Compound & Symmetry & Theory & Reflectance below the gap \\
\hline
GeMo2O8 & P-31c & ML-HSE06 & 0.10 \\
RbAlVF6 & Imma & ML-HSE06 & 0.032 \\
Li2SnTeO6 & Pnn2 & ML-HSE06 & 0.09 \\
ZnAl$_{2}$SnO$_{6}$ (zinc aluminum tin oxide) & Pna2$_{1}$ & ML-HSE06 & 0.09 \\